{"formula": "InGaAs (In fraction 0.5625)/GaAs heterostructure on a (001) GaAs substrate", "xc": "ML-HSE06 with spin–orbit coupling", "remark": "this method failed a lab check", "valence band lineup (first layer measured from the second layer) [eV]": 0.2}